Rough figures, taken from calculations and perturbed at random.

The activation energy of diffusion that approximate r2SCAN meta-GGA assigns to vanadium migration by the vacancy mechanism in Mo (Im-3m, bcc, on Mo's site, paired with a vacancy of Mo) is 4.72 eV.
Next is the Si0.75Ge0.25/Si(001) heterostructure with an interfacial Ge or Si atom replaced by Ga (1.69×10¹⁴ per cm²) (remark: the alloy is an ordered stand-in), where approximate HSE06 hybrid DFT puts the energy to transfer the dopant from the Si0.75Ge0.25 interior to the interface at 0.04 eV.
The predicted electron SBH shift for Se for Ge in plane 1 (site 6, with 3 Ti, 3 Ge and 2 Si as neighbours) at a contact of amorphous Ti0.50(Si,Ge)0.50 on Si0.5Ge0.5, wide sample 3, using approximate r2SCAN (VASP, unrelaxed), is -0.05 eV.
The approximate r2SCAN+rVV10 prediction for the work of separation of a Pnma NiSi(001)/I41/amd HfSiO4(110) stack (remark: this method failed a lab check: work of separation) is about 1.3 J m-2.
Modelling Al on Y's site next to N on O's site in cubic Y2O3 (Ia-3) with approximate r2SCAN meta-GGA, one finds that the metastable E(+2/+1) - E_VBM is 1.66 eV.
The predicted work of separation for a R-3m Pt2Te3(0001)/Cmc21 Cs2Se3(110) stack (remark: this method failed a lab check: work of separation), using approximate r2SCAN+rVV10, is 0.54 J m-2.
Result for a Ge dopant on a Si site in β-silicon nitride (P63/m), approximate HSE06 hybrid DFT level, E(0/-2) - E_VBM: about 4.71 eV.
Based on approximate r2SCAN (Ansatz, relaxing), the per-defect segregation energy for a (20-23) GB in Ru with interstitial C at site 2 and S substituting for Ru at the compressed site is estimated at -1.25 eV.
Question: For a (10-12) grain boundary in Ru with C at interstitial site 2, in a 2-fold supercell, what is the per-defect segregation energy in approximate r2SCAN meta-GGA? Answer: about -0.6 eV.
